Learned estimates of DFT results for real and hypothetical materials (not first-principles results).

Na3SbTe3 in Pmna; ML-r²SCAN and r²SCAN+rVV10; static k value 12.4
Sc4Fe3Ba3O12 in I4/mcm; ML-r²SCAN and HSE06; static k value 22.7
Mo3Na4K2O12 in P42/mnm; ML-r²SCAN0; static k value 5.98
SnLaRbO4 in P4/nmm; ML-DFT (r2SCAN); static k value 14.1
Ta2Cu2O7 in C2/c; ML-PBEsol+U; static k value 12.4
TiCuLi2O4 in P-1; ML-r²SCAN, with HSE06's ε∞; static k value 32.3
CuLi4TeO6 in C2; ML-r²SCAN and HSE06; static k value 13.8
PtCs2Cl6 in Fm-3m; ML-r²SCAN and r²SCAN+rVV10; static k value 4.78
Sn4In8Sr3BaAs16 in I-42m; ML-r²SCAN and r²SCAN+rVV10; static k value 20.8
Al2GeTe in I-42d; ML-DFT (r2SCAN); static k value 12.4
BaTeO3 in C2/c; ML-DFT (r2SCAN); static k value 11.2
calciolangbeinite-C (K2Ca2S3O12); ML-hybrid DFT (HSE06); static k value 7.0